At the ML-r2SCAN+rVV10 level, Cs2RuBr6 (Fm-3m) shows an estimated minimum direct band gap of 0.31 eV.

At the ML-r2SCAN+rVV10 level, V3Sb4AsO16 (Pmm2) shows an estimated minimum direct band gap of 0.85 eV.

At the ML-r2SCAN level, Ag5BiS4 (Immm) shows an estimated minimum direct band gap of 0.70 eV.

According to ML-HSE06, Ba3UO2(TeO3)4 (C2/c) has an estimated minimum direct band gap of 3.99 eV.

At the ML-r2SCAN+U level, Ca2Ni3O8 (R-3m) shows an estimated minimum direct band gap of 1.29 eV.

At the ML-r2SCAN level, CsKNpO4 (I4mm) shows an estimated minimum direct band gap of 1.60 eV.

According to ML-r2SCAN, La6Lu4Ga5W5N25 (P-1) has an estimated minimum direct band gap of 2.17 eV.

According to ML-HSE06, Sr2(CN2)I2 (C2/m) has an estimated minimum direct band gap of 5.12 eV.